# Predictions of a model fitted to DFT for known or invented materials (not first-principles results)

ML-r2SCAN meta-GGA run on SmNiSb2 (P4/nmm, No. 129) finished: ρλ product along the best axis = 13.7 ×10⁻¹⁶ Ω m²
ML-r2SCAN meta-GGA run on Mg13Ni3 (Amm2, No. 38) finished: ρλ product along the best axis = 14.0 ×10⁻¹⁶ Ω m²